Estimated by a model fitted to DFT

At the ML-HSE06 level, a nearest-neighbor pair of an extra, interstitial Cl atom and a C_Al substitution in α-Al2O3 (space group R-3c) (remark: shallow levels aren't counted) shows a ε(+1/0) above the valence band maximum of 3.02 eV.
At the estimated HSE06 level, the 1NN complex of Sn on the Si sublattice with a single C atom replacing N in β-Si3N4 shows a fixed-charge binding energy (q = -1) of 0.16 eV.
At the ML-HSE06 level, a V_Si vacancy paired with a N_i interstitial in zinc-blende SiGe (an ordered alloy) shows a complex binding energy, v_Si(0) + N_i(+1) → v_Si–N_i(+1) of 1.81 eV.
At the ML-predicted HSE06 level, the S_O-W_Zr complex in monoclinic ZrO2 shows a binding energy associated with S_O(+4) + W_Zr(+2) → S_O–W_Zr(+6) of -1.16 eV.
At the ML-predicted r2SCAN level, Si migration by the vacancy mechanism in ZrN (space group Fm-3m) (rock-salt, on N's site, paired with a vacancy of N) shows a migration barrier of 4.47 eV.
According to ML-HSE06, a single Bi atom replacing C directly beside Cl occupying one Si site in 4H-SiC (remark: shallow levels aren't counted) has a transition level above valence band (+2/+1) of 1.56 eV.
According to ML-HSE06, a complex of W on the Ge site and an O_i interstitial in diamond-cubic Ge has a neutral-state association energy of 0.36 eV.
According to ML-predicted HSE06, one Fe atom in place of a host Y atom paired with Zr at a site normally held by Y at nearest-neighbour distance in bixbyite Y2O3 has an equilibrium binding energy at the conduction band's bottom of 0.1 eV.
According to estimated HSE06, the Ca-on-Al substitution directly beside an extra Li atom between lattice sites in rhombohedral LaAlO3 (space group R-3c) has a binding energy associated with Ca_Al(-1) + Li_i(+1) → Ca_Al–Li_i(0) of 0.28 eV.
At the ML-estimated r2SCAN level, the interstitial Zr atom carrying total charge +2 in Y3Al5O12 (garnet) shows a diffusion barrier of 1.19 eV.
According to ML-predicted HSE06, the Cr interstitial paired with substitutional Ta on the La site at nearest-neighbour distance in hexagonal La2O3 (remark: shallow levels aren't counted) has a 0/-1 level, VBM-referenced of 4.74 eV.
At the ML-HSE06 level, an interstitial Be atom paired with C substituting for O at nearest-neighbour distance in beta-Ga2O3 shows a E_B (neutral) of 3.52 eV.
According to ML-predicted HSE06, the Se_S substitutional defect and substitutional Si on the W site side by side in 2H-WS2 (remark: shallow levels aren't counted) has a 0/-1 thermodynamic level (from VBM) of 0.31 eV.
At the surrogate HSE06 level, a Cu interstitial next to interstitial F in silicon shows an association energy for Cu_i(+1) + F_i(-1) → Cu_i–F_i(0) of 0.86 eV.
At the estimated HSE06 level, a complex of Ti replacing a Ga atom and interstitial As in zinc-blende GaAs (space group F-43m) (remark: shallow levels aren't counted) shows a depth of the +1/0 level below the CBM of 0.92 eV.
According to ML-estimated r2SCAN, interstitial B atoms, q = +3 in zinc-blende AlAs has a long-range migration barrier of 0.89 eV.